Estimates, from a fitted model

ML-estimated hardness [gigapascals]
SmPd2Si2 is 5.5
Li3Mg6TiGa3Si7 is 5.3
In5SiP3Te0.9Se0.1 is 3.73
C4FeO4Rb2 is 3.38
Li2AsAu is 2.37
Mg2BPd5Ir is 5.4
Im-3m SSnTi is 3.15
KMn2O4 is 6.7
Ni0.33Mn0.67 is 3.58
Sm0.25Cu0.75Bi is 2.12
Sm4Cl6O27 is 1.85
CrFeNiIr is 2.29
hexagonal CeGaIr (P-62m) is 6.4
Tb2Se0.03S2.97 is 3.58
hexagonal Zr2BSe (P63/mmc) is 9.0
R-3m BaLi2Mg2Ge0.5Si1.5 is 3.16
Rb3NiO2 is 1.84
CuHgAsO3 is 2.31
scandium(III) iodide is 1.03
Ti0.69Pt1.31 is 4.28
Gd2Ag2S is 2.03
Ag3S2 is 0.453
SrDyCuO3 is 5.6
S2Al is 3.49
gadolinium disilicide is 4.31
CrGeCuCoNi is 3.23
Zr3Sb2 is 5.3
MoC is 23.0
Ag2Ge4O9 is 6.7
CeMgTa3C4 is 13.7
Ag1.99Cu0.01Zn0.98Fe0.02SnS4 is 2.11
Ge0.75W0.25S2 is 2.35